However they are worded, all statements below give machine-learned estimates of the named method's results, not calculations or measurements. Some random noise has been added.

Evaluating the relaxed separation energy per unit area for FeSi-type RhSi(001) coated with Cd(0001), with N at an areal density of 3.7 nm^-2 at the boundary (remark: not checked against measurements) with surrogate r2SCAN gives about 0.9 J/m².
In this work, the segregation energy (dopant energy at the best interface site minus that inside the semiconductor) for a single C interstitial at an interface site in the YSb/Si(111) stack (remark: an idealized interface) at the surrogate r2SCAN level is -3.06 eV.
Q: What is the surrogate HSE06 defect binding energy (pair and separate parts all uncharged, positive means bound) for the nearest-neighbour configuration of Y occupying one C site and interstitial Fe in C (Fd-3m)? A: 7.0 eV.
Estimated association energy (energy released on pairing, with all species neutral) for a complex of Sn substituting for W and the Fe adatom at nearest-neighbour separation in monolayer WSe2 (surrogate HSE06): 2.8 eV.
Property: relaxed adhesion energy (work per area to split the interface, minimized over which surface keeps the impurity); system: Au(111) bonded to BaO-ended cubic perovskite-type BaZrO3(001) with F at a coverage of 0.58 ML in between (remark: not checked against measurements); surrogate r2SCAN value: 0.5 J/m2.
For the In2AlV cluster in Ge, surrogate HSE06 gives the total binding energy (energy released on assembling the neutral cluster from isolated neutral defects) as about 2.23 eV.
What does surrogate r2SCAN give for the segregation energy (best interface site versus semiconductor bulk, negative values favour pile-up) of an extra Fe atom between lattice sites at an interface site in the IrGe (MnP type)/Si(111) stack (remark: an idealized interface)? about -0.9 eV.
The surrogate r2SCAN segregation energy (dopant energy at the best interface site minus that inside the semiconductor) for one B atom in an interstitial position at an interface site in the Ti3Au (relaxed from COD 1510314)/Si(001) stack (remark: an idealized interface) is -4.1 eV.
Note on the nearest-neighbour pair of N on the Si sublattice and a single Na atom replacing Si in silicon: pair dissociation energy (energy needed to split the neutral pair into isolated neutral defects) with surrogate HSE06 is 3.5 eV.
The surrogate HSE06 number for the binding energy of interstitial Ru as a nearest neighbour of one Zn atom in an interstitial position in bixbyite Y2O3 (remark: all defects neutral) is 1.5 eV.
